# Output of a DFT surrogate for possibly hypothetical materials (not first-principles results)

* Ta₅Si₃ in contact with c-BN (001): ML-r²SCAN with HSE06 band edges (remark: this method failed a lab check) electron barrier height 3.10 eV
* Ti₃AlC₂ in contact with SiGe (110): ML-r²SCAN with HSE06 band edges (remark: this method failed a lab check) electron barrier height 0.56 eV
* LaZn in contact with Si (110), with segregated Se: ML-r²SCAN with HSE06 band edges (remark: this method failed a lab check) electron barrier height 0.45 eV
* Be₅Au in contact with Si (110), with segregated Ge: ML-r²SCAN with HSE06 band edges (remark: this method failed a lab check) electron barrier height 0.53 eV